monoclinic Ni₃BiO₈ in #12, 300 K by ML-r2SCAN+U => lattice thermal conductivity 16.8 W m-1 K-1
tetragonal BeMg₃O₄ in #115 by ML-DFT (r2SCAN) => max. shear d coefficient 11.0 pC/N
orthorhombic SrB₂Se₂S₂ in #66 by ML-r2SCAN+rVV10 => electron effective mass along the c axis 0.76 m₀
rhombohedral Co₃CuO₄ in #166 by ML-r2SCAN+U shifted to the HSE06 gap => direct-transition absorption onset at α = 1 × 10⁴ cm⁻¹ 3.05 eV
monoclinic TeSeO₄ in #9, V_O, at the defect's most favorable μ limit by ML-r2SCAN with HSE06 band edges (remark: further charges may be stable) => formation energy in the -1 charge state with the Fermi level at the valence band maximum 4.23 eV
monoclinic HgTiP₂O₈ in #15 by ML-DFT (r2SCAN) => ΣI_IR 15643 km/mol
monoclinic Ga₂CaCuSi₃BN₈ in #7 by ML-hybrid DFT (HSE06) => volume per atom 10.4 Å^3/atom
Fm-3m NbC(100) on P42/mnm TiO2(101), fit 2 by ML-r2SCAN+rVV10 with HSE06 band edges (remark: this method failed a lab check) => hole Schottky barrier 2.91 eV
orthorhombic CuIr₆Ni₅ in #71 by ML-DFT (r2SCAN) => ρ × λ (best axis) 8.3 ×10⁻¹⁶ Ω m²
ThPdSn in Pnma by ML-DFT (r2SCAN) => elastic tensor component C12 76 GPa
Nb2Gd4Ga3C3 in C2/m by ML-DFT (r2SCAN) => largest atom-resolved magnetic moment 7.2 μ_B
ScZnCuZr in F-43m by ML-DFT (r2SCAN) (remark: probably metallic, and in good metals electrons carry most of the heat) => minimum lattice thermal conductivity 0.84 W m-1 K-1
N26H26O8 in P-1 by ML-r2SCAN+rVV10 shifted to the HSE06 gap => predicted absorption threshold measured from the band-gap energy 0.063 eV
orthorhombic Fe₆Y₄N₅ in #60 by ML-DFT (r2SCAN) => magnetisation μ0M 0.030 T
tetragonal CoZrHf₂ in #123 by ML-DFT (r2SCAN) => Re(ε) at 633 nm -2.9
AlAs₀.₄₃₇₅P₀.₅₆₂₅/In₀.₃₁₂₅Al₀.₅₆₂₅Ga₀.₁₂₅As heterostructure (substrate: GaAs(001)) by ML-HSE06 + spin-orbit coupling => predicted bandgap of the second layer 1.71 eV
monoclinic V₅TiN₃ in #8, v_N (q = 0) by ML-DFT (r2SCAN) => change in total cell magnetization due to one vacancy 0.004 μ_B
tetragonal Pb₂CsAs₅O₁₅ in #114 by ML-DFT (r2SCAN) => cohesive energy of the solid 4.20 eV/atom
monoclinic Au₃Cu₄Pd₂ in #12 by ML-DFT (r2SCAN) => Re(ε) at 633 nm -9.5
Ga₂O₃ (011̄2) [R3̄c] covered by YNiSb (110) [F4̄3m] by ML-r2SCAN+rVV10 with HSE06 band edges => CBM of the film relative to the substrate -0.42 eV
tetragonal BiAg₂Pd₉ in #123 by ML-DFT (r2SCAN) => luminous transmittance of a 10 nm thick film 23.7 %
Pm-3m NbO(100) on P63/mmc NbSe2(0001) by ML-r2SCAN+rVV10 => CPD -2.49 eV
tetragonal Pt₂Rh₅W in #139 by ML-DFT (r2SCAN) => density of states at the Fermi energy 0.82 per eV per atom
tetragonal Ga₄Ti₂Ca in #139 by ML-DFT (r2SCAN) => elastic tensor component C33 170 GPa
tetragonal Mg₄Bi₄Se₃ in #79 by ML-DFT (r2SCAN) => volume per atom 29.2 Å^3/atom
hexagonal Pt₈LaCaB₂ in #191 by ML-DFT (r2SCAN) => reflectance at a wavelength of 650 nm 59.6 %
glassy SiO₂-Al₂O₃-GeO₂ (25 mol% Al₂O₃ and 6.2 mol% GeO₂, balance SiO₂) by ML-r2SCAN with HSE06's shift (remark: a learned potential made the glass; this method failed a lab check) => index of refraction at 633 nm 1.535
rhombohedral AgInNa₂Br₆ in #146 by ML-r2SCAN + spin-orbit coupling => valence-band spin splitting 18.40 meV
Pm-3m YB6(111) on Cmce Ba5Sb4(201), fit 3 by ML-r2SCAN+rVV10 with HSE06 band edges (remark: this method failed a lab check) => hole Schottky barrier 0.36 eV
NaCoHf2F11 in C2/m by ML-r2SCAN+U => maximum local spin magnetic moment μ_spin within a sphere 2.68 μ_B
trigonal Mo₂ZrO₈ in #163 by ML-r2SCAN+rVV10 shifted to the HSE06 gap => refractive index for 589 nm light polarised normal to the c axis 2.09
orthorhombic ordered Hf₀.₅Zr₀.₅O₂ in #65, (010)-oriented surface by ML-DFT (r2SCAN) => predicted band gap energy at the crystal face 3.93 eV